Estimated by a model fitted to DFT

cubic LuS(100)/hexagonal WS2(0001) junction / ML-estimated r²SCAN+rVV10 (remark: this method failed a lab check: work of separation) / interface separation energy: 0.89 J m⁻²
orthorhombic W2C(010)/fcc Ni(111) junction / ML-estimated r²SCAN+rVV10 / interface separation energy: 4.63 J m⁻²
Cmcm NbB(010) on Pbca ZnSb(010) / ML-estimated r²SCAN+rVV10 (remark: this method failed a lab check: work of separation) / interface separation energy: 2.69 J m⁻²
P6/mmm ScB2(10-11) on P63mc BeO(11-20) / ML-estimated r²SCAN+rVV10 (remark: this method failed a lab check: work of separation) / interface separation energy: 0.74 J m⁻²
monoclinic NbSb2(20-1)/tetragonal SrGa4(101) junction / ML-estimated r²SCAN+rVV10 / interface separation energy: 1.36 J m⁻²
hexagonal CdSe(10-10)/monoclinic NdCuS2(001) junction / ML-estimated r²SCAN+rVV10 / interface separation energy: 0.63 J m⁻²
cubic Cu3NbSe4(110)/orthorhombic LaFeO3(100) junction / ML-estimated r²SCAN+rVV10 / interface separation energy: 0.85 J m⁻²
rhombohedral Ba2BiSbO6(11-20)/SiO2(100) (P41212) junction / ML-estimated r²SCAN+rVV10 / interface separation energy: 2.65 J m⁻²
tetragonal PdHg(110)/bcc K(111) junction / ML-estimated r²SCAN+rVV10 / interface separation energy: 1.05 J m⁻²
Pd(111) on Nb2C(01−12) (anti-CdI2 structure) / ML-estimated r²SCAN+rVV10 (remark: this method has passed no lab check, and failed one on pairs that react) / work of interfacial separation per unit area: 4.09 J m⁻²
Fm-3m ThSe(100) on R-3m KLaTe2(10-14) / ML-estimated r²SCAN+rVV10 (remark: this method failed a lab check: work of separation) / interface separation energy: 0.57 J m⁻²
I-4 Ni3P(101) on I4/mcm Ta2Ni(110) / ML-estimated r²SCAN+rVV10 / interface separation energy: 4.87 J m⁻²
bcc W(100)/hexagonal TaSi2(10-10) junction / ML-estimated r²SCAN+rVV10 / interface separation energy: 5.28 J m⁻²
fcc Al(100)/cubic AlP(100) junction / ML-estimated r²SCAN+rVV10 (remark: this method failed a lab check: work of separation) / interface separation energy: 1.39 J m⁻²
fcc Cu(110)/β′-NbRu(101) junction / ML-estimated r²SCAN+rVV10 / interface separation energy: 3.88 J m⁻²
Pm-3m LaB6(111) on Fm-3m Na2Te(110) / ML-estimated r²SCAN+rVV10 (remark: this method failed a lab check: work of separation) / interface separation energy: 0.65 J m⁻²
tetragonal Cr5B3(112)/hexagonal TaS2(0001) junction / ML-estimated r²SCAN+rVV10 / interface separation energy: 2.36 J m⁻²
B2 TbMg(111)/SiC(111)B (F-43m) junction / ML-estimated r²SCAN+rVV10 (remark: this method failed a lab check: work of separation) / interface separation energy: 3.72 J m⁻²
Zr-terminated CaZrO3(010) with an Y(0001) overlayer / ML-estimated r²SCAN+rVV10 (remark: this method failed a lab check: a work of adhesion's change between two substrates) / work of interfacial separation per unit area: 1.91 J m⁻²
cubic ScSe(100)/PbFCl-type LaSF(001) junction / ML-estimated r²SCAN+rVV10 (remark: this method failed a lab check: work of separation) / interface separation energy: 1.6 J m⁻²
γ′-Cu3Al(100)/orthorhombic Ca2SiO4(100) junction / ML-estimated r²SCAN+rVV10 (remark: this method failed a lab check: work of separation) / interface separation energy: 0.88 J m⁻²
trigonal SiO2(10-10)/orthorhombic GdAlO3(001) junction / ML-estimated r²SCAN+rVV10 / interface separation energy: 3.18 J m⁻²
Ru(0001) on Sc-ended ScB2(11−21) (aluminium diboride structure) / ML-estimated r²SCAN+rVV10 (remark: this method has passed no lab check, and failed one on pairs that react) / work of interfacial separation per unit area: 3.22 J m⁻²
I4/m Nb5Se4(110) on Ibam Ba2ZnBi2(010) / ML-estimated r²SCAN+rVV10 (remark: this method failed a lab check: work of separation) / interface separation energy: 0.63 J m⁻²